Predictions of a model fitted to DFT for possibly hypothetical materials (not calculations):

Crystal  Symmetry  System  Functional  Remark  Transition level ε(-/0) measured from the VBM [eV]
SrY2Al2O7  I4/mmm  P on O's site  ML-DD-RSH-CAM  further charges may be stable  3.8